Machine-learning estimates, not calculations

* monoclinic ZrO2 (P21/c), Al on Zr's site next to Ga on O's site: ML-predicted HSE06 (remark: shallow levels aren't counted) acceptor ionization energy (0/−) 3.46 eV
* h-BN (P6<sub>3</sub>/mmc, No. 194), substitutional F impurity at the N site neighboring a substitutional Si impurity at the B site: ML-estimated HSE06 (remark: shallow levels aren't counted) (3+/+) charge transition level above the VBM 0.61 eV
* alpha-quartz SiO<sub>2</sub>, substitutional Al impurity at the Si site neighboring a substitutional K impurity at the Si site: ML-predicted HSE06 (remark: shallow levels aren't counted) (2+/+) charge transition level above the VBM 0.33 eV
* HfO<sub>2</sub> (Pca2<sub>1</sub>, No. 29), substitutional Ag impurity at the Hf site neighboring an interstitial N atom: surrogate HSE06 (remark: shallow levels aren't counted) acceptor ionization energy (0/−) 2.03 eV
* zircon-type HfSiO<sub>4</sub>, substitutional Ga impurity at the Si site neighboring a substitutional P impurity at the Si site: ML-estimated HSE06 (remark: shallow levels aren't counted) (+/0) charge transition level above the VBM 0.52 eV
* cubic Sc<sub>2</sub>O<sub>3</sub> (Ia-3, No. 206), substitutional As impurity at the Sc site neighboring a substitutional Ni impurity at the Sc site: ML-estimated HSE06 (remark: shallow levels aren't counted) (3+/2+) charge transition level above the VBM 0.52 eV
* 2H-MoS<sub>2</sub> (P6<sub>3</sub>/mmc, No. 194), substitutional Al impurity at the Mo site neighboring a substitutional N impurity at the S site: ML-predicted HSE06 (remark: shallow levels aren't counted) (2−/3−) charge transition level above the VBM 1.06 eV
* ZnGaInO<sub>4</sub> (P2/m, No. 10), substitutional Ca impurity at the In site neighboring an O-site vacancy, alloy with ordered site occupancy: ML-estimated HSE06 (remark: shallow levels aren't counted) (+/−) charge transition level above the VBM 2.87 eV
* α-Al<sub>2</sub>O<sub>3</sub> (R-3c, No. 167), substitutional Fe impurity at the Al site neighboring a substitutional Zn impurity at the Al site: ML-estimated HSE06 (remark: shallow levels aren't counted) (2+/+) charge transition level above the VBM 0.2 eV
* diamond-cubic Ge (Fd-3m, No. 227), substitutional C atom neighboring an interstitial N atom: ML-estimated HSE06 (remark: shallow levels aren't counted) (+/0) charge transition level above the VBM 0.23 eV
* C (Fd-3m), Be on C's site next to interstitial Cl: estimated HSE06 (remark: shallow levels aren't counted) (+/0) charge transition level above the VBM 1.27 eV
* hexagonal La2O3 (P-3m1), Li on La's site next to W on La's site: estimated HSE06 (remark: shallow levels aren't counted) (−/2−) charge transition level above the VBM 4.51 eV
* wurtzite AlN (P63mc), B on Al's site next to P on N's site: ML-estimated HSE06 (remark: shallow levels aren't counted) (2+/+) charge transition level above the VBM 1.06 eV
* 3C-SiC (F-43m), Cl on Si's site next to P on Si's site: ML-estimated HSE06 (remark: shallow levels aren't counted) (3+/2+) charge transition level above the VBM 0.5 eV
* cubic In<sub>2</sub>O<sub>3</sub>, substitutional C impurity at the In site neighboring an O self-interstitial: surrogate HSE06 (remark: shallow levels aren't counted) (2+/+) charge transition level above the VBM 0.81 eV
* fluorite CaF<sub>2</sub>, interstitial Cu atom neighboring an interstitial Mn atom: ML-estimated HSE06 (remark: shallow levels aren't counted) (−/2−) charge transition level above the VBM 8.86 eV
* cuprite Cu<sub>2</sub>O, substitutional Na impurity at the Cu site neighboring an interstitial Be atom: surrogate HSE06 (remark: shallow levels aren't counted) (+/0) charge transition level above the VBM 1.49 eV
* wurtzite ZnO (P63mc), Ti on Zn's site next to interstitial Li: surrogate HSE06 (remark: shallow levels aren't counted) (2+/+) charge transition level above the VBM 2.33 eV
* hexagonal GaN, substitutional Zr impurity at the Ga site neighboring an interstitial H atom: ML-predicted HSE06 (remark: shallow levels aren't counted) (2+/0) charge transition level above the VBM 2.1 eV
* β-Si<sub>3</sub>N<sub>4</sub> (P6<sub>3</sub>/m, No. 176), interstitial Be atom neighboring an interstitial Na atom: surrogate HSE06 (remark: shallow levels aren't counted) (3+/+) charge transition level above the VBM 2.5 eV
* diamond cubic Si (Fd-3m), Li on Si's site next to interstitial O: ML-predicted HSE06 (remark: shallow levels aren't counted) (+/0) charge transition level above the VBM 0.28 eV
* zinc-blende InP (F-43m, No. 216), interstitial K atom neighboring a P self-interstitial: ML-predicted HSE06 (remark: shallow levels aren't counted) (2+/+) charge transition level above the VBM 0.64 eV